{"compound": "amorphous Nb-Hf-O (cation ratio Nb:Hf = 71:29)", "method": "ML-r²SCAN+rVV10", "remark": "a learned potential made the glass", "E [GPa]": 83}
{"compound": "amorphous W/Zn-doped In₂O₃ (6 cation % W and 2 cation % Zn)", "method": "ML-r²SCAN+rVV10", "remark": "a learned potential made the glass", "E [GPa]": 103}
{"compound": "amorphous Al₁₈.₁Y₁₆.₄Si₇.₆O₄₀N₁₈", "method": "ML-r²SCAN+rVV10", "remark": "a learned potential made the glass", "E [GPa]": 132}
{"compound": "amorphous In-W-Ga-O (cation ratio In:W:Ga = 54:32:14)", "method": "ML-r²SCAN+rVV10", "remark": "a learned potential made the glass", "E [GPa]": 76}
{"compound": "amorphous tungsten-iridium-aluminum (60 at.% W, 27 at.% Ir and 13 at.% Al)", "method": "ML-r²SCAN", "remark": "a learned potential made the glass; the modulus is about 15% above a fully relaxed glass's", "E [GPa]": 214}
{"compound": "amorphous Si-B-Ti-O (cation ratio Si:B:Ti = 39:31:30)", "method": "ML-r²SCAN+rVV10", "remark": "a learned potential made the glass", "E [GPa]": 54}
{"compound": "amorphous aluminum-nickel (59 at.% Al and 41 at.% Ni)", "method": "ML-r²SCAN", "remark": "a learned potential made the glass; the modulus is about 15% above a fully relaxed glass's", "E [GPa]": 134}
{"compound": "amorphous Si85Fe8Al7 oxide", "method": "ML-r²SCAN+rVV10", "remark": "a learned potential made the glass", "E [GPa]": 69}
{"compound": "amorphous germanium-antimony-tellurium-selenium (25 at.% Ge, 19 at.% Sb, 19 at.% Te and 37 at.% Se)", "method": "ML-r²SCAN+rVV10", "remark": "a learned potential made the glass", "E [GPa]": 22.0}
{"compound": "amorphous Zr-doped ZnO (22 cation % Zr)", "method": "ML-r²SCAN+rVV10", "remark": "a learned potential made the glass", "E [GPa]": 99}
{"compound": "amorphous Si-Mg-La-Lu-O (cation ratio Si:Mg:La:Lu = 74:10:8:8)", "method": "ML-r²SCAN+rVV10", "remark": "a learned potential made the glass", "E [GPa]": 72}
{"compound": "amorphous hafnium-gallium (81 at.% Hf and 19 at.% Ga)", "method": "ML-r²SCAN+rVV10", "remark": "a learned potential made the glass", "E [GPa]": 101}
{"compound": "amorphous Al-doped ZrO₂ (18 cation % Al)", "method": "ML-r²SCAN+rVV10", "remark": "a learned potential made the glass", "E [GPa]": 142}
{"compound": "amorphous Fe78Hf8Mo9B5", "method": "ML-r²SCAN", "remark": "a learned potential made the glass; the modulus is about 15% above a fully relaxed glass's", "E [GPa]": 140}
{"compound": "amorphous Ge71Nb15B14 oxide", "method": "ML-r²SCAN+rVV10", "remark": "a learned potential made the glass", "E [GPa]": 43.3}
{"compound": "amorphous Si:H (41 at.% H, ρ = 2.146 g/cm³)", "method": "ML-r²SCAN+rVV10", "remark": "a learned potential made the glass", "E [GPa]": 81}